1. Rb₂MgZnAg₂Te₄ (space group P4mm): ML-r2SCAN+rVV10 electron band mass 0.238 m_0
2. (PH₄)₄HgCl₆ (space group P4/mnc): ML-r2SCAN+rVV10 electron band mass 0.64 m_0
3. Cd4Se3Te (space group Pmn21): ML-r2SCAN+rVV10 electron band mass 0.105 m_0
4. C₈H₁₆AgBrN₄Se₂ (space group C2/c): ML-r2SCAN+rVV10 electron band mass 2.9 m_0
5. C₆H₃KN₂O₄ (space group Cc): ML-r2SCAN+rVV10 electron band mass 6.4 m_0
6. RbKMnCl₄ (space group Cmc2₁): ML-r2SCAN+U+rVV10 electron band mass 0.82 m_0
7. Sr₃SeS₂ (space group Immm): ML-r2SCAN+rVV10 electron band mass 0.41 m_0
8. CuSeS₄·5H₂O (space group P1̄): ML-r2SCAN+rVV10 electron band mass 16.9 m_0
9. Sn₃Mn₄Si₃O₁₂S (space group P4̄3n): ML-r2SCAN+U electron band mass 0.72 m_0
10. Ag₅BiO₄ (space group P2₁/c): ML-r2SCAN meta-GGA electron band mass 1.39 m_0
11. In₂PdO₅ (space group Pnnm): ML-r2SCAN, without spin-orbit coupling, over all directions electron band mass 1.11 m_0
12. La₂Cr₃O₁₂ (space group P4̄2₁m): ML-r2SCAN meta-GGA electron band mass 4.3 m_0
13. BaHCl₃ (space group P2₁/m): ML-r2SCAN+rVV10 electron band mass 0.69 m_0
14. Ga₃SbAs₂ (space group C2): ML-r2SCAN+rVV10 electron band mass 0.067 m_0
15. Li₂CdBr₄ (space group C2/m): ML-r2SCAN+rVV10 electron band mass 0.43 m_0
16. Sr₂ScGaO₅ (space group Ima2): ML-r2SCAN meta-GGA electron band mass 0.49 m_0
17. Cs3Mg2I5Cl2 (space group Pca21): ML-r2SCAN+rVV10 electron band mass 0.39 m_0
18. Cs₁₁Tl₆F₂₉ (space group P3̄m1): ML-r2SCAN+rVV10 electron band mass 0.87 m_0
19. Sc4Se3S3 (space group P21/m): ML-r2SCAN+rVV10 electron band mass 0.84 m_0
20. C6H5FO4S (space group P21/c): ML-r2SCAN+rVV10 electron band mass 5.4 m_0
21. Be₇ZnSn₈Sb₁₆ (space group I4̄): ML-r2SCAN meta-GGA electron band mass 0.256 m_0
22. Bi₄H₆CoN₁₄ (space group P1̄): ML-r2SCAN+rVV10 electron band mass 2.18 m_0
23. C₆H₄N₃NaO₃S (space group P2₁/c): ML-r2SCAN+rVV10 electron band mass 7.7 m_0
24. Fr₂TlSbBr₆ (space group Fm3̄m): ML-r2SCAN+rVV10 electron band mass 0.267 m_0
25. LiTaTeO₆ (space group P3̄1c): ML-r2SCAN meta-GGA electron band mass 0.78 m_0
26. LiSnP (space group R3m): ML-r2SCAN+rVV10 electron band mass 0.34 m_0
27. LiMg3(HVO4)2(VO4) (space group C2/c): ML-r2SCAN meta-GGA electron band mass 12.5 m_0
28. Rb6NiF8 (space group P6/m): ML-r2SCAN meta-GGA electron band mass 4.3 m_0
29. C₂H₃SnN₄ (space group P2₁/c): ML-r2SCAN+rVV10 electron band mass 2.06 m_0
30. Hf₃Cu₄Au₂O₁₅ (space group P31m): ML-r2SCAN meta-GGA electron band mass 2.68 m_0
31. Rb₂CaCdF₆ (space group Pmc2₁): ML-r2SCAN meta-GGA electron band mass 0.59 m_0
32. LiScAs₂S₆ (space group P3̄1c): ML-r2SCAN meta-GGA electron band mass 1.74 m_0